Estimated by a model fitted to DFT

cubic ZrO2 (110) grown on tetragonal BiOCl (001) by surrogate r²SCAN+rVV10 → ideal work of separation 0.4 J m⁻²
trigonal AgScSe2 (10-10) grown on cubic Tl2PtCl6 (111) by surrogate r²SCAN+rVV10 → ideal work of separation 0.3 J m⁻²
cubic Na (100) grown on cubic LiH (100) by surrogate r²SCAN+rVV10 (remark: this method failed a lab check: work of separation) → ideal work of separation 0.2 J m⁻²
Sn (100) coating on baddeleyite-type ZrO2 (−111) by surrogate r²SCAN+rVV10 (remark: this method failed a lab check: a work of adhesion's change between two substrates) → ideal work of separation 0.6 J m⁻²
tetragonal SnO2 (100) grown on tetragonal LaOF (100) by surrogate r²SCAN+rVV10 → ideal work of separation 0.8 J m⁻²
cubic AuZn (110) grown on hexagonal NiSb (10-11) by surrogate r²SCAN+rVV10 → ideal work of separation 2.3 J m⁻²
rhombohedral ScAlCO (01-12) grown on cubic CaO (100) by surrogate r²SCAN+rVV10 → ideal work of separation 1.5 J m⁻²
cubic TiN (100) grown on hexagonal MgTe (11-20) by surrogate r²SCAN+rVV10 (remark: this method failed a lab check: work of separation) → ideal work of separation 0.5 J m⁻²